monoclinic Sm2PdO4 (space group P21/c, no. 14) by ML-r²SCAN -> E_form -2.8 eV per atom
Nb3Zr on amorphous Al2O3 by ML-r²SCAN (remark: a learned potential made the glass; this method failed a lab check) -> effective workfunction Φ_eff 3.8 eV